K$_5$BaPd$_9$Se$_{12}$ (Fmm2) by ML-DFT-r2SCAN -> vibrational free energy (1000 K) -466 meV/atom
Ga$_2$O$_2$NCl$_5$ (P$\bar{1}$) by ML-r2SCAN+rVV10 shifted to the HSE06 gap -> onset of direct absorption at 10 per μm 4.40 eV
Rb$_2$HgTe$_2$ (Ibam) by ML-r2SCAN+rVV10 shifted to the HSE06 gap -> onset of direct absorption at 1 per μm 2.21 eV
rubidium hydride (P6$_3$/mmc) by ML-r2SCAN+rVV10 and r2SCAN -> strongest infrared line's intensity 2004 km/mol